Estimates, from a fitted model

# ML-estimated energy gap [eV]
K0.23Na0.77MnAs | 0.92
Cs0.99K0.01 | 3.58
Zn3CoSbP2 | 0.63
ZnBi1.02Ru0.98O6 (#136) | 0.82
Fe0.17Zr0.98Ge0.02Se2 | 0.50
Ir0.67S0.06Se1.94 | 0.76
Eu2ZrGeO6 (#14) | 2.17
Al0.1In0.9N | 1.30
Hf1.6Zr0.4SN2 (#194) | 2.81
AlN0.9O0.1 | 5.70
SmN0.92O0.08 | 1.43
FS | 4.45
strontium hexafluorotitanate (SrTiF6) | 5.70
Ba8In2IrO14 | 0.93
Hf2Fe2Bi2TeO13 | 2.20
Mg3Ta2CoO9 | 3.30